ML estimates for possibly hypothetical materials

[ML-r²SCAN] K3O14W4 (Pmm2, No. 25), neutral Vac_O defect, O-rich chemical potentials: E_f = -0.2 eV
[ML-r²SCAN] Ge16Sr31Ti17 (I-43m, No. 217), neutral Vac_Ti defect, Ti-rich chemical potentials: E_f = 0.3 eV
[ML-r²SCAN] O5RuSr3 (Immm, No. 71), neutral Vac_Ru defect, Ru-rich chemical potentials: E_f = 1.8 eV
[ML-r²SCAN] Ac3In5P10Y2 (R3, No. 146), neutral Vac_Ac defect, Ac-rich chemical potentials: E_f = 6.4 eV
[ML-r2SCAN+rVV10] RbTlO (C2/m), neutral O vacancy, O-rich: E_f = 3.7 eV
[ML-r2SCAN+rVV10] CsSbTe2 (R-3m, No. 166), neutral Vac_Sb defect, Sb-rich chemical potentials: E_f = 2.1 eV
[ML-r²SCAN] PtGaMg (F-43m), neutral Ga vacancy, Ga-rich: E_f = 1.7 eV
[ML-r²SCAN] Mo10Na6O33 (P-1, No. 2), neutral Vac_O defect, O-rich chemical potentials: E_f = 2.4 eV
[ML-r²SCAN] CFe3Sn (Cmcm, No. 63), neutral Vac_Sn defect, Sn-rich chemical potentials: E_f = 1.2 eV
[ML-r²SCAN] CoFe (Imma, No. 74), neutral Vac_Co defect, Co-rich chemical potentials: E_f = 2.2 eV
[ML-r²SCAN] In2N4W (Pmma, No. 51), neutral Vac_N defect, N-rich chemical potentials: E_f = 1.6 eV
[ML-r²SCAN] ScS (Cmcm), neutral S vacancy, S-rich: E_f = 4.6 eV
[ML-r²SCAN] InNaO2 (P63/mmc, No. 194), neutral Vac_O defect, O-rich chemical potentials: E_f = 4.7 eV
[ML-r²SCAN] Al3CuY2 (P63/mmc, No. 194), neutral Vac_Al defect, Al-rich chemical potentials: E_f = 2.2 eV
[ML-r²SCAN] B2Mo2Ru (P4/mbm, No. 127), neutral Vac_Mo defect, Mo-rich chemical potentials: E_f = 2.0 eV
[ML-r2SCAN+rVV10] Ge2PbTe3 (P-3m1, No. 164), neutral Vac_Ge defect, Ge-rich chemical potentials: E_f = 0.1 eV
[ML-r²SCAN] NbO8TaTi2 (P1, No. 1), neutral Vac_Ta defect, Ta-rich chemical potentials: E_f = 3.6 eV
[ML-r²SCAN] Al5Ta2Zr3 (R-3m, No. 166), neutral Vac_Zr defect, Zr-rich chemical potentials: E_f = 3.2 eV
[ML-r²SCAN] α″-Fe8N, neutral Vac_N defect, N-rich chemical potentials: E_f = 1.2 eV
[ML-r²SCAN] Al6BaO16Sc4 (C2/m, No. 12), neutral Vac_O defect, O-rich chemical potentials: E_f = 6.5 eV
[ML-r2SCAN+rVV10] Ge7PbS8 (R3m, No. 160), neutral Vac_S defect, S-rich chemical potentials: E_f = 2.1 eV
[ML-r²SCAN] Fe2Ge2Y (I4/mmm, No. 139), neutral Vac_Y defect, Y-rich chemical potentials: E_f = 4.2 eV
[ML-r²SCAN] Au4La3Zn4 (Immm, No. 71), neutral Vac_Zn defect, Zn-rich chemical potentials: E_f = 0.9 eV
[ML-r²SCAN] BC3Ga3 (P63cm, No. 185), neutral Vac_Ga defect, Ga-rich chemical potentials: E_f = 3.9 eV